1. GaW3Ta4 (No. 47): ML-DFT (r2SCAN) unscreened plasma frequency 4.26 eV
2. AlF3(01−12) (rhombohedral trifluoride type) covered by Au(111): ML-r2SCAN+rVV10 (remark: this method failed a lab check) W_sep 0.30 J/m2
3. amorphous Y0.8Hf0.2O1.16N0.29 on 4H-SiC: ML-r2SCAN with hybrid band edges (remark: a learned potential made the glass; this method failed a lab check) conduction-edge offset (Y0.8Hf0.2O1.16N0.29 minus 4H-SiC) -0.05 eV
4. Pb2PdTi7O16 (No. 2): ML-r2SCAN+U heat of formation -2.82 eV per atom
5. cubic NbN(100) on top of hexagonal Sc5Si3(10-10): ML-r2SCAN+rVV10 (remark: this method failed a lab check) W_sep 2.56 J/m2
6. YAlO3(001) (orthorhombic perovskite type) covered by Ag(111): ML-r2SCAN+rVV10 (remark: this method failed a lab check) W_sep 0.86 J/m2
7. Pd host with Au solute at T = 700 K: ML-DFT (r2SCAN) free energy of grain boundary segregation -0.15 eV
8. AlOF (P4/nmm), Sr on Al's site: an ML model of the study of a defect (r2SCAN, against HSE06's band edges, with one trapped carrier's self-interaction removed) (remark: further charges may be stable) defect formation energy at mid-gap under the most favorable growth conditions 3.25 eV
9. ZnSe (No. 186), Zn vacancy (Va_Zn) diffusion, ion charge: 2, path: the easiest: ML-HSE06 on a learned potential's paths migration barrier 1.17 eV
10. amorphous Al2O3/Ni3Sc interface: ML-DFT (r2SCAN) (remark: a learned potential made the glass) work of separation W_sep without relaxation 2.64 J/m2
11. amorphous Ti68Pb32 oxide: ML-r2SCAN+rVV10 (remark: a learned potential made the glass) formation energy relative to the pure elements -2.85 eV per atom
12. cubic LiBr(110) contacted by tetragonal CuAl2(110): ML-r2SCAN+rVV10 with HSE06 band edges (remark: this method failed a lab check) Schottky barrier height for electrons 2.85 eV